Estimates for ideal, clean interfaces

Within ML-r2SCAN+rVV10, Mo (110) in contact with delafossite-structured PdCoO2 (01−11) (remark: this method has passed no lab check, and failed one on pairs that react) is found to have a work of separation of 3.75 J/m2.